# Values estimated by a neural network for materials that may not exist (not simulated directly)

When the Zr-terminated CaZrO<sub>3</sub>(010)/Ni(001) interface is calculated with ML-r2SCAN+rVV10 with HSE06 band edges, the electron barrier is 2.39 eV.

When a C vacancy defect (VC) in La<sub>4</sub>C<sub>7</sub> (space group P2<sub>1</sub>/c) (at the chemical potential limit most favorable to the defect) is calculated with ML-r2SCAN with HSE06 band edges (remark: further charges may be stable), the formation energy with Fermi level in mid gap is -0.20 eV.

We ran ML-HSE06 on a-GaAsTe (atomic ratio Ga:As:Te = 8:19:73) (remark: a learned potential made the glass) and found that its predicted gap without tail states is 1.25 eV.

When Cd<sub>3</sub>Sc<sub>2</sub>S<sub>6</sub> (space group R3) is calculated with ML-HSE06, the predicted band gap is 2.89 eV.

When CdZn<sub>2</sub>Ga<sub>2</sub>P<sub>4</sub> (space group P222<sub>1</sub>) is calculated with ML-r2SCAN+rVV10, the formation energy is -0.31 eV per atom.

When a-Ge<sub>16.4</sub>Sn<sub>14.4</sub>Zn<sub>2.1</sub>Al<sub>1.4</sub>O<sub>65.8</sub> is calculated with ML-r2SCAN (remark: a learned potential made the glass), the static dielectric constant is 10.9.

When interstitial Cu (Cu<sub>i</sub>) in ErCuS<sub>2</sub> (space group Pnma) (at the chemical potential limit most favorable to the defect) is calculated with ML-r2SCAN with HSE06 band edges (remark: further charges may be stable), the formation energy with Fermi level in mid gap is 0.73 eV.

We ran ML-r2SCAN+rVV10 on Na3VPb3SO6 (space group P21/c) and found that its hole mass is 2.82 m_e.

We ran ML-HSE06 on LaNbO4 (space group C2/m) and found that its electronic permittivity is 3.71.

We ran ML-r2SCAN with HSE06 band edges on an interstitial Li atom (Li<sub>i</sub>) in Sr<sub>2</sub>TiCuSn<sub>11</sub>BrO<sub>20</sub> (space group C2/c) (at the chemical potential limit most favorable to the defect) (remark: further charges may be stable) and found that its formation energy with Fermi level in mid gap is 1.00 eV.

We ran ML-r2SCAN on Sn3Ir on amorphous SiO2 (remark: a learned potential made the glass; this method failed a lab check) and found that its effective work function is 4.18 eV.

We ran ML-DD-RSH-CAM on Nb at the Ti position (NbTi) in calcium titanium silicate (space group C2/c) (remark: further charges may be stable) and found that its transition level above valence band (+1/0) is 4.72 eV.

We ran ML-r2SCAN+rVV10 on Mn8Ge8Se3S21 (space group P213) and found that its formation energy is -0.66 eV per atom.

We ran ML-HSE06 on Li at the Zn position (LiZn) in ordered Cd<sub>0.75</sub>Zn<sub>0.25</sub>Te (space group P-43m) (remark: further charges may be stable) and found that its transition level above valence band (0/-1) is 0.06 eV.

When Ti<sub>2</sub>Rh<sub>2</sub>Au (201) (space group P4/mbm) is calculated with ML-r2SCAN, the work function is 4.35 eV.

When monolayer TiS3 on Cd(10-10) is calculated with ML-r2SCAN+rVV10, the unrelaxed work of separation is 0.48 J/m².